All values below are estimates from a machine-learned model of what the named method would give, not calculations or measurements. Some random noise has been added.

With the ML-HSE06 functional, the pair binding energy for a complex of Te on the O sublattice and an extra Cu atom between lattice sites at nearest-neighbour separation in monoclinic HfO2 (remark: all defects neutral) works out to about 0.5 eV.
As for Sb occupying one F site and a single Te atom replacing F side by side in CaF2, the neutral-pair binding energy with ML-HSE06 comes out at 2.18 eV.
For reference, the ML-r2SCAN segregation energy per atom (most stable interface position minus a position inside the semiconductor) for Se on a host lattice site located at the Si(110)/GdSi2 boundary (remark: an idealized interface) is -3.3 eV.
Q: What is the ML-HSE06 interstitial trapping energy for the defect in Ge (Fd-3m) made by adding an interstitial Cr atom to a single AsV defect (remark: all defects neutral)? A: about 3.5 eV.
For the Li_Si substitutional defect next to one Mn atom in an interstitial position in SiGe, ordered as zinc blende (the real alloy is random), the ML-HSE06 pair binding energy (neutral charge states, negative if unbound) is 2.01 eV.
In the ML-HSE06 description of a pair of adjacent defects in fluorite CaF2 comprising a single Si atom replacing F and the Pt_i defect, the pair dissociation energy (energy needed to split the neutral pair into isolated neutral defects) is about 6.5 eV.
